Estimates from a network trained on simulations for known or invented materials (not calculations).

When a neutral sulfur-site vacancy in Cd1 S2 Sr1 [Pnma, #62] (S-rich growth conditions) is calculated with ML-r2SCAN+rVV10, the E_f is 2.92 eV. When a neutral N vacancy in ScNbBO3N [P3] (N-rich) is calculated with ML-r²SCAN, the E_f is 6.00 eV. When a neutral oxygen-site vacancy in La2 Li1 O6 Pt1 [P2₁/c, #14] (O-rich growth conditions) is calculated with ML-r²SCAN, the E_f is 1.93 eV. We ran ML-r²SCAN on a neutral gold-site vacancy in Au2 Mg1 Tm1 [Fm-3m, #225] (Au-rich growth conditions) and found that its E_f is 1.56 eV. We ran ML-r²SCAN on a neutral nitrogen-site vacancy in Cr7 Fe1 N8 [P2/m, #10] (N-rich growth conditions) and found that its E_f is 1.12 eV. When a neutral Tb vacancy in TbAu2TlGe2 [P-4m2] (Tb-rich) is calculated with ML-r²SCAN, the E_f is 3.81 eV. We ran ML-r²SCAN on a neutral rhodium-site vacancy in Cr1 Ga1 Rh1 Zn1 [F-43m, #216] (Rh-rich growth conditions) and found that its E_f is 1.49 eV. When a neutral molybdenum-site vacancy in Ge4 Mo3 Pt2 [C2/m, #12] (Mo-rich growth conditions) is calculated with ML-r²SCAN, the E_f is 0.71 eV. We ran ML-r²SCAN on a neutral selenium-site vacancy in Al2 Ge1 Se4 [Cccm, #66] (Se-rich growth conditions) and found that its E_f is 2.98 eV. When a neutral sulfur-site vacancy in Pb1 S4 Sb2 [Pnma, #62] (S-rich growth conditions) is calculated with ML-r²SCAN, the E_f is 1.56 eV. We ran ML-r2SCAN+U on a neutral manganese-site vacancy in C₄H₄Mn₃O₁₀P₂ [P-1, #2] (Mn-rich growth conditions) and found that its E_f is 4.37 eV. We ran ML-r²SCAN on a neutral titanium-site vacancy in Ta1 Ti3 [Immm, #71] (Ti-rich growth conditions) and found that its E_f is 2.36 eV. When a neutral selenium-site vacancy in Cd1 Se4 Te1 Zn4 [Imm2, #44] (Se-rich growth conditions) is calculated with ML-HSE, the E_f is 3.12 eV. When a neutral Mn vacancy in MnPt6Co [Fm-3m] (Mn-rich) is calculated with ML-r²SCAN, the E_f is 2.44 eV. We ran ML-r2SCAN+rVV10 on a neutral Ba vacancy in BaAgTe2 [P21/c] (Ba-rich) and found that its E_f is 5.35 eV. We ran ML-r2SCAN+rVV10 on a neutral Te vacancy in CuSn3Se2Te2 [P-4m2] (Te-rich) and found that its E_f is 1.39 eV. When a neutral nitrogen-site vacancy in Ca1 Ge1 In2 N4 [Pmn2₁, #31] (N-rich growth conditions) is calculated with ML-r²SCAN, the E_f is 1.76 eV. We ran ML-r²SCAN on a neutral sulfur-site vacancy in La2 Mn1 S5 Y1 [Cmc2₁, #36] (S-rich growth conditions) and found that its E_f is 3.79 eV. When a neutral O vacancy in CaLaGa3O7 [P21] (O-rich) is calculated with ML-r²SCAN, the E_f is 4.00 eV. We ran ML-GGA-PBEsol on a neutral Ga vacancy in Mg2Au3Ga2 [C2/m] (Ga-rich) and found that its E_f is 0.72 eV. When a neutral Zn vacancy in Zn2SeS [P-4m2] (Zn-rich) is calculated with ML-r²SCAN, the E_f is 4.01 eV. When a neutral arsenic-site vacancy in As4 C1 Hf5 [R-3m, #166] (As-rich growth conditions) is calculated with ML-r²SCAN, the E_f is 3.29 eV. We ran ML-r²SCAN on a neutral barium-site vacancy in Ba1 Rh1 Te3 [Pnma, #62] (Ba-rich growth conditions) and found that its E_f is 4.72 eV. When a neutral titanium-site vacancy in Hf4 Ti3 Zr1 [Pmm2, #25] (Ti-rich growth conditions) is calculated with ML-r²SCAN, the E_f is 1.99 eV. We ran ML-r²SCAN on a neutral selenium-site vacancy in As1 Pd3 Se3 [P6₃/m, #176] (Se-rich growth conditions) and found that its E_f is 1.41 eV. We ran ML-r²SCAN on a neutral oxygen-site vacancy in Au1 C2 Nb4 O1 [P-6m2, #187] (O-rich growth conditions) and found that its E_f is 4.07 eV. We ran ML-r²SCAN on a neutral barium-site vacancy in Ba1 Pt1 Si1 [P-6m2, #187] (Ba-rich growth conditions) and found that its E_f is 3.52 eV. When a neutral gallium-site vacancy in Ca1 Ga4 Mg1 [Immm, #71] (Ga-rich growth conditions) is calculated with ML-r²SCAN, the E_f is 0.90 eV. When a neutral antimony-site vacancy in B1 Ce1 Sb2 [P-1, #2] (Sb-rich growth conditions) is calculated with ML-r²SCAN, the E_f is 1.58 eV. When a neutral oxygen-site vacancy in Mo1 O1 Se1 [P-6m2, #187] (O-rich growth conditions) is calculated with ML-r2SCAN+rVV10, the E_f is 4.44 eV. When a neutral Sr vacancy in SrO [Fm-3m] (Sr-rich) is calculated with ML-r²SCAN, the E_f is 8.42 eV. When a neutral sulfur-site vacancy in Al1 S3 Tm1 [Ama2, #40] (S-rich growth conditions) is calculated with ML-HSE06+D3, the E_f is 4.01 eV.